Neural-network predictions for possibly hypothetical materials (not simulated directly).

When AlCaNbO$_{6}$Pb (02$\bar{2}$1) (#146) is calculated with ML-r2SCAN, the E$_{surf}$ is 1.1 J/m². When amorphous W$_{0.73}$Zr$_{0.18}$Al$_{0.09}$ is calculated with ML-r2SCAN (remark: a learned potential made the glass; the modulus is about 15% above a fully relaxed glass's), the Young's modulus is 169 GPa. When GaAs/Al0.6875Ga0.3125As0.0625P0.9375 on In0.375Al0.625As(001) is calculated with ML-HSE06+SOC (remark: this method failed a lab check), the VBO (GaAs relative to Al$_{0.6875}$Ga$_{0.3125}$As$_{0.0625}$P$_{0.9375}$) is 0.6 eV. When Cu$_{5}$Mo$_{3}$Ti$_{2}$ (#115) is calculated with ML-r2SCAN, the predicted E$_{g}$ is 0.0 eV. When the (021) surface of Sn15RuO16 (Cm) is calculated with ML-r2SCAN, the E$_{surf}$ is 0.3 J/m². When the Nb (110)–lithiophosphate-type Li$_{3}$PO$_{4}$ (110) interface is calculated with ML-r²SCAN+rVV10 with HSE06 band edges, the Φ$_{Bn}$ is 3.6 eV. When Mo$_{4}$O$_{28}$Ta$_{5}$V$_{3}$ (#109) is calculated with ML-HSE06, the ion-clamped dielectric constant is 5.6. We ran ML-r2SCAN on Ag5TeO5 (C2/m) and found that its modulus of rigidity is 19 GPa. When amorphous As26Si18Te46Se10 is calculated with an ML model of a learned potential, the density is 4.5 g/cm^3. We ran ML-r²SCAN+rVV10 on Ge$_{2}$Na$_{6}$Se$_{7}$ (#15) and found that its m$_{h}$* is 2.0 m_0. We ran ML-HSE06 on a N-on-Ga antisite (NGa) in ordered Ga$_{0.125}$Al$_{0.875}$N (#8) (remark: further charges may be stable) and found that its trap level E$_{t}$ − E$_{v}$ (+1/0) is 2.4 eV. When AlBO$_{5}$Zr (#167) is calculated with ML-PBE0, the ε$_{s}$ is 14.